Please note that all values here are machine-learned estimates of the indicated method's results, not actual calculations or measurements. Some random noise has been added.

The predicted pair binding energy for neutral defects (positive means attraction) for hafnium at a substitutional site paired with strontium at a substitutional site in diamond-cubic Ge (#227), using ML-predicted HSE06, is 2.7 eV.
Next is Sb substituting for Si placed at the Rh<sub>2</sub>Sb (relaxed from COD 7222905)-on-Si(001) interface (remark: an idealized interface), where ML-predicted r²SCAN puts the dopant segregation energy (best interface site relative to the semiconductor interior, negative if the interface is preferred) at -0.9 eV.
[ML-predicted HSE06] The interstitial-to-cluster binding energy for interstitial Na held at a vacancy whose nearest neighbours include four Mg in Ge (remark: all defects neutral) is 1.4 eV.
The ML-predicted HSE06 functional places the trapping energy (energy released when the neutral cluster binds one more neutral interstitial) for the defect in silicon (Si) made by adding B at an interstitial site to the vacancy-centred Sn2V cluster at 5.94 eV.
For the relaxed separation work for fluorite-type CeO<sub>2</sub>(111) coated with Sn(100), with Cr at a dose of 7.9e14 cm^-2 at the boundary (remark: not checked against measurements), the ML-predicted r²SCAN value is 1.57 J/m^2.
For the complex formed by the Al interstitial and Cr on the Ga site (Alᵢ–Cr_Ga) in IGZO (InGaZnO₄) (P2/m, an ordered alloy), ML-predicted HSE06 gives the binding energy (positive if they attract) (between neutral defects) as 0.0 eV.
In ML-predicted r²SCAN, the segregation energy associated with a single vanadium interstitial located at the Ge(001)/Pt<sub>3</sub>Si boundary (remark: an idealized interface) is about -2.7 eV.
For reference, the ML-predicted HSE06 binding energy (positive if they attract) (between neutral defects) for a complex of a zirconium atom occupying a germanium lattice site and a vanadium interstitial defect in tetragonal germanium(IV) oxide is about 0.9 eV.
The ML-predicted r²SCAN value of the bulk-to-interface transfer energy (dopant energy at the best interface site minus that in the semiconductor) for an extra F atom between lattice sites at the interface of Si(001) with an overlayer of Ti<sub>3</sub>Au (remark: an idealized interface) is -1.9 eV.
ML-predicted HSE06 predicts the total vacancy-dopant binding energy for a dopant-vacancy complex of composition Sb2AsV in Si-I (remark: all defects neutral) to be about 4.8 eV.
The predicted relaxed work of separation for BaO-terminated cubic perovskite-type BaSnO<sub>3</sub>(001) coated with Ir(111), with an amount of S equivalent to 0.44 ML at the boundary (remark: not checked against measurements), using ML-predicted r²SCAN, is about 0.3 J/m^2.
The table lists the ML-predicted r²SCAN dopant segregation energy (best interface site relative to the semiconductor interior, negative if the interface is preferred) for an interstitial Mn atom at the buried interface of Sc<sub>3</sub>Si<sub>5</sub>-covered Si(001) (remark: an idealized interface) as -1.7 eV.
For a pair made of a substitutional Li atom and Co in an interstitial position (Li_Si–Coᵢ) in Si-I, the binding energy (positive if they attract) (between neutral defects) at the ML-predicted HSE06 level of theory is 2.33 eV.
[ML-predicted r2SCAN+rVV10] The relaxed separation work (lower of the values for leaving the impurity on the film or on the substrate) for the Cu(001)-on-aluminium diboride-type MgB<sub>2</sub>(10-11) interface carrying 7.4e14 N atoms per square centimetre (remark: this method has passed no lab check, and failed one on pairs that react) is 1.7 J/m^2.
System: a Mg–Fe defect pair (Mg(Si)–Fe(i)) in zinc-blende Si0.5Ge0.5 (F-43m, #216, an ordered alloy); functional: ML-predicted HSE06; E_bind for neutral pair from neutral constituents (positive if bound): 1.3 eV.
With ML-predicted r2SCAN+rVV10, the relaxed film-substrate work of separation for a film of Pt(111) on pseudobrookite-type Ta<sub>3</sub>N<sub>5</sub>(110) with 8.9e14 atoms/cm² of O at the interface (remark: this method failed its lab check) is 1.1 J/m^2.
